Estimates, from a fitted model

Columns: ML-estimated phonon thermal conductivity [W/(m K)]; ML-estimated Debye characteristic temperature [K]; ML-estimated polycrystalline bulk modulus [GPa]; ML-estimated total thermal conductivity [W/(m K)]
In₀.₅₄Ga₀.₄₆P, 34, 354, 77, 16.8
IrSi₀.₉As₀.₁Se (P2₁/c, monoclinic), 11, 368, 159, 7.5
LaAg₃Sb₂, 1.1, 206, 67, 3.30
Ag₀.₉Na₀.₁FeO₂, 4.9, 336, 131, 3.18
GaP₀.₄₇Sb₀.₅₃, 16, 334, 73, 10.1
Sb₀.₄₉₅Ge₀.₄₉₅Ti₀.₀₂Te, 0.73, 190, 38.0, 0.83
Sr₅P₆B₂, 1.8, 289, 45.1, 2.13
CuIn₀.₁₈Al₀.₈₂Te₂ (I4̄2d, tetragonal), 4.2, 221, 51, 3.06
RbMn2Se2, 1.9, 186, 26.1, 1.72
Pb₀.₉₄Sn₀.₀₆S, 1.4, 196, 52, 1.46
Al₂BFe₄Nb₂W, 11, 462, 212, 6.6
SnTe₃Bi, 0.58, 156, 35.4, 0.62
NiSb₆Pt, 2.6, 231, 95, 6.9
W₂GeCu (I4̄m2, tetragonal), 5.0, 319, 230, 14.4
Ca₃GaSb₃ (P2₁/c, monoclinic), 1.2, 247, 41.4, 1.48
PbS₀.₃Se₀.₇, 1.5, 168, 52, 1.40
CeAs₂, 3.1, 275, 73, 2.25
BiAsSe₃, 0.75, 179, 37.9, 0.62
MnAl₂, 8, 527, 97, 18.9
YbAgAs, 1.7, 216, 74, 1.57
Sm2Cr2C3, 12, 386, 147, 6.1
KMn₀.₉₆Ga₀.₀₄P, 3.9, 292, 33.0, 5.3
Ni₄SnP₃, 4.4, 381, 149, 23.8
KCdBi, 1.0, 144, 22.0, 1.34
CsRbZnS₂, 0.9, 183, 23.1, 0.82
Al₂BiAs, 14, 276, 63, 11.4
CdS₀.₉O₀.₁, 6.0, 212, 63, 5.3